Please note that all values here are machine-learned estimates of the indicated method's results, not actual calculations or measurements. Some random noise has been added.

For an interstitial Cl atom paired with Re incorporated on the B sublattice in hexagonal BN, the ML-HSE pairing energy (positive means attraction) for neutral defects is 1.97 eV.
We consider interstitial Pd next to interstitial Ta in alpha-SnO (P4/nmm), for which the ML-HSE binding energy (positive if they attract) (between neutral defects) is about 1.2 eV.
[ML-HSE] The binding energy of the complex (neutral defects, > 0 is attractive) for the (Cl_C–Ti_i) defect complex in cubic diamond (C) is 3.59 eV.
Checked the ML-HSE binding energy (positive if they attract) (between neutral defects) for Bi$_\text{O}$–Bi$_\text{O}$ in rutile GeO$_{2}$ and got -0.37 eV.
Within the ML-HSE approximation, the pairing energy (neutral pair from neutral constituents, energy released on pairing) for V(O)-Ag(Al) in θ-Al2O3 takes the value 6.3 eV.
ML-HSE predicts the association energy (neutral pair from neutral constituents, isolated defects minus complex) for a Se-for-O substitution paired with an interstitial Cr atom ($\mathrm{Se_{O}}$–$\mathrm{Cr_{i}}$) in HfZrO$_4$ (Pc, monoclinic, an ordered alloy) to be about 0.0 eV.
Entry for the Sb_Si–Cu_Si center in zinc-blende silicon carbide: ML-HSE binding energy Eb for neutral defects (isolated defects minus complex) = 2.6 eV.
According to ML-HSE, the association energy for neutral pair from neutral constituents (positive if bound) for Au at an interstitial site next to Se substituting for F (Auᵢ–Se_F) in cubic calcium difluoride equals 1.9 eV.
Entry for a complex of interstitial Cu and interstitial Sc in OZn: ML-HSE binding energy (positive if they attract) (between neutral defects) = 0.44 eV.
At the ML-HSE level, the association energy (neutral defects, energy released on pairing) for a Pd interstitial complexed with a Co-on-Al substitution in alpha-aluminum oxide (R-3c) is 1.4 eV.
For a vacancy of O next to interstitial W in cubic Y2O3 (Ia-3), ML-HSE gives the binding energy (positive if they attract) (between neutral defects) as 1.2 eV.
With ML-HSE, the binding energy of the complex (neutral defects, energy cost of separating the pair) for Si on the S site complexed with interstitial Li in tungstenite (tungsten disulphide) (P6_3/mmc) is 0.9 eV.
Result for molybdenum-site indium complexed with sulfur-site silicon in molybdenite (moly disulfide) (P6₃/mmc), ML-HSE level, pairing energy for neutral pair from neutral constituents (positive if bound): 0.50 eV.
Estimated complex binding energy (neutral pair from neutral constituents, positive means attraction) for a substitutional bismuth impurity at the magnesium site complexed with iron in an interstitial position in rock-salt magnesium oxide (ML-HSE): 2.49 eV.
Within the ML-HSE approximation, the binding energy (positive if they attract) (between neutral defects) for the arsenic–bromine complex (As_O–Br_O) in bixbyite In₂O₃ takes the value about 0.7 eV.
